Estimated by a model fitted to DFT

formula, symmetry, case, functional, result
monoclinic ZrO2, -, manganese interstitial beside a tellurium atom occupying an oxygen site, estimated HSE06, pair binding energy for a Fermi level at mid-gap 0.51 eV
HfO2, Pca21, Ti on the Hf sublattice next to the H interstitial, ML-HSE06, binding energy (positive if they attract) (Ti_Hf(-2) + H_i(-1) → Ti_Hf–H_i(-3)) -0.02 eV